ML-DFT-r2SCAN predicts that ScRh2Ge2 (#139) has a daylight through a 10 nm film of 27.7 %.